Estimated by a model fitted to DFT

Calculations on W(110) on CaMoO4(112) (scheelite structure) with surrogate r2SCAN+rVV10 (remark: this method failed a lab check: a work of adhesion's change between two substrates) yield a work of separation of 1.31 J/m². With surrogate r2SCAN+rVV10, we obtain for a film of hexagonal hafnium(101̄1) on hexagonal NdGa₂(101̄1) a work of separation of 2.95 J/m². With surrogate r2SCAN+rVV10, we obtain for a film of trigonal Ti₃O(0001) on orthorhombic Hf₃AlN(010) a work of separation of 4.03 J/m². With surrogate r2SCAN+rVV10, we obtain for a film of cubic TbMg(100) on tetragonal CZTSe(100) (remark: this method failed a lab check: work of separation) a work of separation of 3.17 J/m². Calculations on a film of orthorhombic platinum silicide (100) on tetragonal zinc germanium arsenide (100) with surrogate r2SCAN+rVV10 (remark: this method failed a lab check: work of separation) yield a work of separation of 1.86 J/m². Calculations on P4/mmm FeNi(101) on R3m MoS2(0001) with surrogate r2SCAN+rVV10 (remark: this method failed a lab check: work of separation) yield a work of separation of 1.25 J/m². With surrogate r2SCAN+rVV10, we obtain for a film of cubic aluminum(110) on cubic SrTl(111) a work of separation of 1.37 J/m². Calculations on a film of cubic trinickel silicide (110) on cubic Cu₁₅Si₄(110) with surrogate r2SCAN+rVV10 yield a work of separation of 4.35 J/m². Calculations on a film of tetragonal titanium aluminide (101) on hexagonal molybdenum mononitride (101̄1) with surrogate r2SCAN+rVV10 yield a work of separation of 3.93 J/m². Calculations on a film of rhombohedral diyttrium carbide (101̄4) on orthorhombic zinc monoarsenide (010) with surrogate r2SCAN+rVV10 (remark: this method failed a lab check: work of separation) yield a work of separation of 1.98 J/m². Calculations on a film of orthorhombic Hf₃AlN(001) on cubic niobium(110) with surrogate r2SCAN+rVV10 yield a work of separation of 3.64 J/m². Calculations on a film of trigonal dititanium oxide (011̄1) on hexagonal Zr₂InN(0001) with surrogate r2SCAN+rVV10 yield a work of separation of 3.35 J/m². Calculations on I-42m NiSi3P4(102) on F-43m ScNiSb(110) with surrogate r2SCAN+rVV10 yield a work of separation of 1.71 J/m². Calculations on I4/mcm V5Si3(110) on Pm-3m Ca3SnO(100) with surrogate r2SCAN+rVV10 (remark: this method failed a lab check: work of separation) yield a work of separation of 1.59 J/m². Calculations on Pm-3m Po(100) on P63/mmc Ru(10-10) with surrogate r2SCAN+rVV10 yield a work of separation of 2.6 J/m². With surrogate r2SCAN+rVV10, we obtain for P63/mmc Ti3AlC2(0001) on P4/mmm FePd(101) a work of separation of 4.5 J/m². With surrogate r2SCAN+rVV10, we obtain for a film of cubic BaMoO₃(111) on cubic SrTl(111) a work of separation of 2.09 J/m². With surrogate r2SCAN+rVV10, we obtain for a film of orthorhombic trinickel boride (001) on rhombohedral NaRhO₂(0001) (remark: this method failed a lab check: work of separation) a work of separation of 1.27 J/m². Calculations on a film of cubic potassium oxide (111) on hexagonal beryllium oxide (101̄0) with surrogate r2SCAN+rVV10 yield a work of separation of 0.4 J/m². Calculations on a film of tetragonal rubidium tetrafluoroaluminate (001) on monoclinic tantalum oxynitride (100) with surrogate r2SCAN+rVV10 yield a work of separation of 0.25 J/m². Calculations on a film of cubic V₃Sn(111) on rhombohedral cesium dichloroiodide (011̄2) with surrogate r2SCAN+rVV10 (remark: this method failed a lab check: work of separation) yield a work of separation of 2.45 J/m². With surrogate r2SCAN+rVV10, we obtain for a film of cubic iridium(100) on trigonal strontium metaantimonate (101̄2) (remark: this method failed a lab check: work of separation) a work of separation of 1.85 J/m². Calculations on a film of cubic HfIr₃(111) on cubic copper(111) with surrogate r2SCAN+rVV10 yield a work of separation of 3.93 J/m². Calculations on a film of hexagonal LaZn₅(101̄0) on monoclinic lanthanum disilicate (001) with surrogate r2SCAN+rVV10 (remark: this method failed a lab check: work of separation) yield a work of separation of 1.32 J/m². Calculations on a film of trigonal Ti₃O(101̄0) on tetragonal tungsten disilicide (110) with surrogate r2SCAN+rVV10 yield a work of separation of 3.7 J/m². Calculations on a film of tetragonal NbRu(101) on cubic hafnium nitride (100) with surrogate r2SCAN+rVV10 yield a work of separation of 3.08 J/m². Calculations on a film of cubic ZrRu(111) on cubic indium phosphide (111)A with surrogate r2SCAN+rVV10 (remark: this method failed a lab check: work of separation) yield a work of separation of 3.38 J/m². Calculations on a film of cubic TiTc(111) on cubic zirconium nitride (100) with surrogate r2SCAN+rVV10 yield a work of separation of 3.48 J/m². With surrogate r2SCAN+rVV10, we obtain for P63/mmc Zr2InN(10-10) on Cmcm Fe3Al2Si4(010) a work of separation of 1.94 J/m². Calculations on a film of tetragonal barium orthoplumbate (110) on orthorhombic BaAu₂P₄(001) with surrogate r2SCAN+rVV10 yield a work of separation of 1.48 J/m². With surrogate r2SCAN+rVV10, we obtain for a film of orthorhombic Pd₃B(001) on hexagonal gallium nitride (112̄0) (remark: this method failed a lab check: work of separation) a work of separation of 2.06 J/m². Calculations on a film of cubic magnesium silicide (110) on cubic barium selenide (100) with surrogate r2SCAN+rVV10 yield a work of separation of 0.48 J/m².